Surrogate-model predictions

- gallium arsenide (GaAs) (#216), Lu_i migration, zinc-blende, 3+ charge state: ML-predicted r2SCAN migration barrier 1.6 eV